ML-r2SCAN with HSE06's shift gives glassy Ge$_{58}$Te$_{20}$Se$_{22}$ (remark: a learned potential made the glass; this method failed a lab check) a predicted optical gap E$_{opt}$ from Tauc extrapolation of 0.4 eV.